Estimates, from a fitted model

Columns: ML-estimated φ [eV]; ML-estimated room-temperature thermal conductivity [W/(m K)]; ML-estimated formation energy [eV/atom]; ML-estimated Young's modulus [GPa]; ML-estimated melting temperature [K]
Nb0.67Ta0.33S2 = 5.95 10.3 -1.2 80 1589
Fe1 Rh1 Sb3 = 4.63 2.51 -0.25 140 1160
Sc1 Te2 = 5.10 14.4 -1.1 70 1555
Pd1 Si6 = 4.69 16.5 -0.13 140 1086
LaB6.08Al0.01 = 2.92 105 -0.55 300 2960
C0.94Al0.06 = 4.90 117 0.06 310 1959
Br4 C8 O6 Sr1 = 5.04 2.19 -0.70 15 556
YbGd0.9409Y0.0291 = 2.73 4.61 -0.06 33 1223
Tb2H2C = 2.85 4.46 -0.66 140 1693
BaCo6 = 3.04 15.8 0.05 110 1378
Li2.85Na0.15VO4 = 4.80 3.41 -2.5 80 1215
CaSnH6CO3 = 4.51 1.48 -1.0 35 613
Al3.9CSi0.1 [R-3m] = 3.92 14.9 -0.09 160 1416
H1 N3 Ti2 [#36] = 4.93 9.5 -1.2 170 1569
N1 S3 = 4.81 3.70 0.27 18 359
O4 Sb5 = 5.03 1.77 -1.0 61 992
Cl4 Na2 Te1 [#130] = 5.01 0.66 -1.4 20 575
As1 O2 Sb1 Te1 [#166] = 4.93 1.44 -0.9 70 813
Zn2.95Sb1.05 = 4.52 26.0 -0.04 68 569
Ir1 O8 Ru3 = 5.98 35.4 -1.0 270 1724
Cs1.9Rb0.1TeI6 = 4.93 0.451 -0.9 16 837
Nb0.8363Hf0.0727B2 [#191] = 4.48 78 -0.75 531 3284
Ge1 Pb1 Se2 = 4.72 0.69 -0.41 39 918
Mn0.05Hf0.95O2 = 4.99 6.5 -3.8 260 2628